Estimated by a model fitted to DFT

[ML-r2SCAN+rVV10] P4/nmm TaMoN(001) on Fm-3m TaC(100): work of separation = 3.9 J/m²
[ML-r2SCAN+rVV10] NbB (010) (Cmcm) with a Co₂MnSn (100) (Fm3̄m) overlayer: work of separation = 5.2 J/m²
[ML-r2SCAN+rVV10] PdCoO₂ (011̄2) (R3̄m) with a BaMoO₃ (100) (Pm3̄m) overlayer: work of separation = 1.7 J/m²
[ML-r2SCAN+rVV10] P-4m2 Ga2AsP(100) [zincblende (110)] on F-43m GaP(110): work of separation = 2.1 J/m²
[ML-r2SCAN+rVV10] Im-3m Li(110) on Pnma SrHfO3(001) (remark: this method failed a lab check: work of separation): work of separation = 1.1 J/m²
[ML-r2SCAN+rVV10] HoTl (110) (Pm3̄m) with a Ta₃B₂ (100) (P4/mbm) overlayer: work of separation = 3.1 J/m²
[ML-r2SCAN+rVV10] LaGa₂ (101̄2) (P6/mmm) with a WTe₂ (001) (Pmn2₁) overlayer: work of separation = 1 J/m²
[ML-r2SCAN+rVV10] LaYO₃ (110) (Pnma) with a Nb₂C (011) (Pnma) overlayer (remark: this method failed a lab check: work of separation): work of separation = 2 J/m²
[ML-r2SCAN+rVV10] P4/mmm TiAl(001) on P4/mbm YB4(001): work of separation = 5.4 J/m²
[ML-r2SCAN+rVV10] NaRhO₂ (0001) (R3̄m) with a TaAs (101) (I4₁md) overlayer (remark: this method failed a lab check: work of separation): work of separation = 1.1 J/m²
[ML-r2SCAN+rVV10] Nb₅Te₄ (110) (I4/m) with a Zn (0001) (P6₃/mmc) overlayer: work of separation = 0.8 J/m²
[ML-r2SCAN+rVV10] K(110) on PtSi(111) (MnP structure) (remark: this method has passed no lab check, and failed one on pairs that react): work of separation = 1.3 J/m²